* monoclinic SnBi$_{4}$Te [No. 10]: ML-r2SCAN+rVV10 rigidity modulus 18.1 GPa
* orthorhombic La$_{3}$Al$_{4}$Ge$_{4}$ [No. 71], neutral vacancy on the aluminum sublattice ($\mathrm{V_{Al}}$), aluminum chemical potential at its upper limit: ML-r2SCAN+rVV10 ΔE$_{f}$ -0.30 eV
* orthorhombic CaYCuTeSe$_{2}$ [No. 63], nitrogen dopant on a selenium site ($\mathrm{N_{Se}}$): ML-r2SCAN+rVV10 with HSE06 band edges (remark: further charges may be stable) (0/-) charge transition level above the VBM 0.02 eV
* monoclinic BaSrGeO$_{4}$(10-1) surface [No. 11]: ML-r2SCAN+rVV10 ionization potential 4.71 eV
* amorphous 66.7Y$_{2}$O$_{3}$–33.3SrO (mol%): ML-HSE06 hybrid DFT (remark: a learned potential made the glass) estimated E$_{g}$ including tail states 4.54 eV
* amorphous Ga22S78: an ML model of a learned potential specific mass 2.55 g/cm3
* cubic K$_{6}$VBr$_{8}$ [No. 225]: ML-r2SCAN+U+rVV10 CBM effective mass 1.06 m_e
* cubic Ni$_{15}$Co [No. 221]: ML-DFT (PBEsol) electron-phonon resistivity at 300 K 2.34 μΩ-cm
* tetragonal Mn$_{3}$Ga(001) contact to rhombohedral Bi$_{4}$Te$_{3}$(10-11): ML-r2SCAN+rVV10 with HSE06 band edges (remark: this method failed a lab check) Schottky barrier height for electrons -0.02 eV
* orthorhombic SrZnO$_{2}$(001)/monoclinic In$_{2}$Ge$_{2}$O$_{7}$(010) interface: ML-r2SCAN+rVV10 (remark: this method failed a lab check) interfacial work of separation 1.77 J m-2
* amorphous 63.9Ta$_{2}$O$_{5}$–23GeO$_{2}$–13.1MgO (mol%): ML-r2SCAN meta-GGA (remark: a learned potential made the glass) low-frequency dielectric constant 16.3
* W(110)/α-In$_{2}$Se$_{3}$ monolayer (tetrahedral In down): ML-r2SCAN+rVV10 unrelaxed work of separation W$_{sep}$ 5.14 J m-2